Estimates, from a fitted model

For each compound: ML-estimated band gap [electronvolts]; ML-estimated heat conductivity [W/(m K)]; ML-estimated Debye temperature Θ_D [K]; ML-estimated shear modulus [GPa]; ML-estimated high-frequency dielectric constant
Al0.67Cd0.55Sb0.45Te0.33 1.5, 2.33, 206, 21, 10.0
Ga5LiPb2Se14Sn2 1.9, 0.61, 190, 16, 7.2
Sn0.26Pb0.74Se 0.07, 1.35, 178, 26, 26.1
Cd3AsI3 2.1, 0.64, 134, 10, 5.4
Bi3FO4 2.9, 1.22, 213, 26, 5.0
Tm2MgPt0.01Ru0.99O6 1.0, 3.10, 452, 73, 5.1
BaLi2SiSe4 3.2, 1.44, 232, 19, 4.93
Cl5InLa6Se16Si4 2.4, 0.75, 217, 19, 5.8